# ML estimates (not simulated directly)

When amorphous Si72B28 oxynitride with 11% N is calculated with ML-r2SCAN+rVV10 (remark: a learned potential made the glass), the Young's modulus (Y) is 63 GPa.

When glassy Hf-Sc-Lu-O (cation ratio Hf:Sc:Lu = 67:19:14) is calculated with ML-r2SCAN+rVV10 (remark: a learned potential made the glass), the Young's modulus (Y) is 143 GPa.

We ran ML-r2SCAN+rVV10 on amorphous Hf77Si23 oxide (remark: a learned potential made the glass) and found that its Young's modulus (Y) is 126 GPa.

We ran ML-r2SCAN+rVV10 on glassy germanium-arsenic-sulfur (6 at.% Ge, 17 at.% As and 77 at.% S) (remark: a learned potential made the glass) and found that its Young's modulus (Y) is 11.6 GPa.